| crystal | theory | remark | work of adhesion (Wad) [J/m^2] |
|---|---|---|---|
| bilayer AlGeTe | ML-r2SCAN+rVV10 | this method failed a lab check | 0.241 |
| bilayer NbRuTe4 | ML-r2SCAN+rVV10 | this method failed a lab check | 0.372 |
| bilayer YCI | ML-r2SCAN+rVV10 | this method failed a lab check | 0.238 |
| bilayer TaNi2Se2 | ML-r2SCAN+rVV10 | this method failed a lab check | 0.369 |
| bilayer HfSe3 | ML-r2SCAN+rVV10 | this method failed a lab check | 0.339 |
| bilayer FeCoTe4 | ML-r2SCAN+rVV10 | this method failed a lab check | 0.566 |
| bilayer CrTe | ML-r2SCAN+rVV10 | this method failed a lab check | 0.410 |
| bilayer WSe2 | ML-r2SCAN+rVV10 | this method failed a lab check | 0.350 |
| bilayer Zn(OH)2 | ML-r2SCAN+rVV10 | this method failed a lab check | 0.530 |
| bilayer In2Se5 | ML-r2SCAN+rVV10 | this method failed a lab check | 0.317 |
| bilayer Au2AsTe2 | ML-r2SCAN+rVV10 | this method failed a lab check | 0.401 |
| bilayer Tm2GeI2 | ML-r2SCAN+rVV10 | this method failed a lab check | 0.232 |
| bilayer PbSe | ML-r2SCAN+rVV10 | this method failed a lab check | 0.359 |
| bilayer La2PI2 | ML-r2SCAN+rVV10 | this method failed a lab check | 0.207 |
| bilayer MnTe | ML-r2SCAN+rVV10 | this method failed a lab check | 0.318 |
| bilayer SnCPH3O3 | ML-r2SCAN+rVV10 | this method failed a lab check | 0.205 |